amorphous Si0.4Ge0.6O2/SiGe3 gate stack
functional: ML-r²SCAN with hybrid band edges
remark: a learned potential made the glass; this method failed a lab check
conduction band discontinuity ΔE_c (positive if higher in Ge0.6Si0.4O2): 2.1 eV

MoFe2 [Pnma]
functional: ML-r²SCAN
average linear thermal expansion coefficient at room temperature: 9 ppm/K

Sc (0001) bonded to MoN (0001)
functional: ML-r²SCAN+rVV10
remark: this method failed a lab check
W_sep: 5.3 J/m²

tetragonal TiAl3 (001) deposited on matlockite-type NdOCl (001)
functional: ML-r²SCAN+rVV10 with HSE06 band edges
remark: this method failed a lab check; 4f levels left out
n-SBH: 1.7 eV

PuGa3Na3Cl8 [#166]
functional: ML-r²SCAN+U+rVV10
E_f: -1.6 eV atom⁻¹

CaSO3 [P21/c], (120) surface
functional: ML-r²SCAN
ionization energy: 6.2 eV

copper containing dissolved arsenic at 650 kelvin
functional: ML-r²SCAN
grain-boundary segregation free energy ΔG_seg: -0.6 eV

Hf (hafnium) [#194], Ag as a dilute alloying solute
functional: ML-r²SCAN
solution energy E_sol (elemental solute reference): 0.4 eV